ML-r2SCAN with HSE06 band edges gives AlN(0001) covered by ZrH (remark: this method failed a lab check) an electron injection barrier of 1.87 eV. ML-r²SCAN gives Ho2O7Os2 (Fd-3m, #227) a conduction-band effective mass of 1.37 m0.